Estimates, from a fitted model

Columns: ML-estimated static dielectric constant; ML-estimated band gap [eV]; ML-estimated modulus of rigidity [GPa]; ML-estimated highest phonon frequency [meV]
Ba0.3Sr0.7TiO3: 589 3.35 94 82
Zn2PdRh2SeS5: 14 1.06 37.6 46
Ge0.6Si0.4CaO3 (No. 227): 17 5.17 127 110
S2N2O: 5.0 2.88 6.7 180
beryllium neodymium oxide Be2Nd2O5: 23 5.60 85 110
terbium copper oxide Tb2CuO4 (No. 139): 17 1.49 69 70
K2Ca3Si6S16: 10 3.75 16.1 76
Ba2Tl2RuO7: 24 1.15 41.2 85